monoclinic NaNdZn2F8(100) slab (P21); ML-r²SCAN (remark: 4f levels left out); ionisation energy: 8.12 eV
KW4S19 (P4122), (110) surface; ML-r²SCAN; ionisation energy: 4.85 eV
Ge2Si (P-42m), (001) surface; ML-r²SCAN; ionisation energy: 4.92 eV
SrCa(SO4)2 (Pmmn), (021) surface; ML-r²SCAN; ionisation energy: 7.43 eV